Estimated by a model fitted to DFT

At the ML-estimated HSE06 level, a complex of a S_As substitution and an O_i interstitial in CuAu-I ordered InGaAs2 (an ordered alloy) shows a binding energy, neutral complex from neutral partners of 0.26 eV.
According to ML-estimated HSE06, B on the Mo sublattice as a nearest neighbour of C at a site normally held by S in molybdenite (MoS2) (P63/mmc) has an energy gain upon B_Mo(0) + C_S(0) + h⁺ → B_Mo–C_S(+1) of 1.13 eV.
According to surrogate HSE06, a single Fe interstitial immediately neighbouring an extra O atom between lattice sites in alpha-Ge has a fixed-charge binding energy (q = 0) of 0.4 eV.
At the estimated HSE06 level, an interstitial K atom adjacent to N at an interstitial site in wurtzite GaN shows a binding energy of the pair in charge state 0 of 1.2 eV.
At the ML-estimated HSE06 level, Mg on Hf's site next to interstitial Na in polar orthorhombic HfO2 shows a neutral complex dissociation energy of 5.21 eV.
According to estimated HSE06, Zn occupying one Zr site adjacent to Zn occupying one Zr site in Hf0.5Zr0.5O2 in hafnia's polar orthorhombic form, with Hf and Zr in alternate (001) planes has a stabilization energy of the pair in Zn_Zr(0) + Zn_Zr(+1) → Zn_Zr–Zn_Zr(+1) of 1.15 eV.
At the surrogate HSE06 level, a complex of Al occupying one Ge site and H at an interstitial site at nearest-neighbour separation in SiGe, ordered as zinc blende (the real alloy is random) shows a binding energy of the neutral pair of 1.59 eV.
According to ML-predicted HSE06, the nearest-neighbour pair of the Sn-on-Al substitution and the Be_Al substitutional defect in wurtzite AlN (P63mc) has an energy released by the reaction Be_Al(-1) + Sn_Al(-1) → Be_Al–Sn_Al(-2) of -0.17 eV.
At the ML-HSE06 level, the nearest-neighbour configuration of the Ti_Zr substitutional defect and substitutional Te on the O site in ZrSiO4 (I41/amd) shows a neutral-state association energy of 0.83 eV.
According to surrogate HSE06, Au on the Si sublattice and one Sn atom in place of a host Si atom side by side in silicon has a binding energy of the complex formed via Au_Si(+1) + Sn_Si(0) → Au_Si–Sn_Si(+1) of 0.29 eV.
According to surrogate HSE06, As on Zn's site next to Re on Zn's site in zinc-blende ZnSe (F-43m) has a reaction energy gain for As_Zn(-1) + Re_Zn(0) → As_Zn–Re_Zn(-1) of 0.41 eV.
At the ML-estimated HSE06 level, fluorine on the oxygen site paired with a K_i interstitial in α-quartz SiO2 shows an energy lowering upon pairing, F_O(-1) + K_i(+1) → F_O–K_i(0) of 1.78 eV.
At the surrogate HSE06 level, F on the N sublattice immediately neighbouring a vacancy on the B sublattice in BN (F-43m) shows a defect-pair binding energy for F_N(+2) + v_B(-2) → F_N–v_B(0) of 5.17 eV.
According to estimated HSE06, As at a site normally held by O and the Mg_Zn substitutional defect on neighbouring sites in wurtzite ZnO (P63mc) has a binding energy in the neutral charge state of -0.11 eV.
At the ML-predicted HSE06 level, interstitial Be next to interstitial Li in alpha-Al2O3 (R-3c) shows a binding energy with the Fermi level at the valence band's top of -0.6 eV.
At the estimated HSE06 level, B on C's site next to interstitial Na in diamond shows a reaction energy gain for B_C(-1) + Na_i(+1) → B_C–Na_i(0) of 1.25 eV.
At the surrogate HSE06 level, a complex of fluorine at an oxygen site and a beryllium interstitial in monoclinic ZrO2 shows a binding energy (positive if they attract) (F_O(+1) + Be_i(+2) → F_O–Be_i(+3)) of -0.36 eV.
According to surrogate HSE06, a complex of a Ba atom occupying a Be site and a Cr atom at an interstitial site in wurtzite BeO has an association energy for Ba_Be(0) + Cr_i(-2) → Ba_Be–Cr_i(-2) of 1.28 eV.
According to ML-estimated HSE06, Te occupying one O site adjacent to interstitial Fe in InGaZnO4 (P2/m) (an ordered alloy) has an equilibrium binding energy at the conduction band's bottom of 0.27 eV.
At the estimated HSE06 level, a nearest-neighbor pair of a K_i interstitial and Ge in place of one Si atom in 4H-SiC shows a binding energy at E_F = the valence band's top of 0.07 eV.
At the ML-predicted HSE06 level, the Mg_Ga substitutional defect with Na on the Ga sublattice as its nearest neighbour in ZB GaAs shows a binding energy (attraction positive) for Mg_Ga(-1) + Na_Ga(-1) → Mg_Ga–Na_Ga(-2) of -0.11 eV.
According to ML-HSE06, a Mg_Si substitution next to Te substituting for N in orthorhombic Si2N2O has a binding energy with the Fermi level at the valence band's top of 3.62 eV.
According to surrogate HSE06, the Mg_Ca-Na_Ca complex in alpha-CaF2 has a binding energy associated with Mg_Ca(0) + Na_Ca(-1) → Mg_Ca–Na_Ca(-1) of 0.16 eV.
At the ML-HSE06 level, a nearest-neighbor pair of a sodium interstitial and tantalum in place of one tungsten atom in bulk 2H-WSe2 shows an energy gain upon Ta_W(-1) + Na_i(+1) → Ta_W–Na_i(0) of 0.39 eV.
At the ML-HSE06 level, Br on the Te sublattice next to a single Be atom replacing Cd in zinc-blende CdTe (F-43m) shows a binding energy of the pair in charge state +1 of 0.01 eV.
According to ML-predicted HSE06, the Li_Sr-C_i pair in tetragonal SrTiO3 has a binding energy (positive if they attract) (Li_Sr(-1) + C_i(-1) → Li_Sr–C_i(-2)) of 0.65 eV.
According to ML-estimated HSE06, substitutional C on the La site adjacent to a single Na atom replacing La in hexagonal La2O3 (P-3m1) has an association energy for C_La(-1) + Na_La(-2) → C_La–Na_La(-3) of 0.17 eV.
At the ML-predicted HSE06 level, the Co_i-Na_i pair in tetragonal GeO2 shows an equilibrium binding energy at the conduction band's bottom of 0.06 eV.
According to estimated HSE06, N occupying one As site as a nearest neighbour of Zn occupying one B site in zinc-blende BAs has a defect-pair binding energy for N_As(0) + Zn_B(-1) → N_As–Zn_B(-1) of 1.1 eV.
According to estimated HSE06, W on the Y sublattice next to a single Li interstitial in bixbyite Y2O3 has a binding energy (positive if they attract) (W_Y(+3) + Li_i(+1) → W_Y–Li_i(+4)) of -0.43 eV.
According to surrogate HSE06, As substituting for P paired with Mg at a site normally held by In at nearest-neighbour distance in zinc-blende InP (F-43m) has a pair binding energy at total charge 0 of 0.18 eV.
According to ML-HSE06, the first-neighbour pair formed by K at an interstitial site and O at a site normally held by Ga in beta-Ga2O3 (C2/m) has a fixed-charge binding energy (q = 0) of 1.66 eV.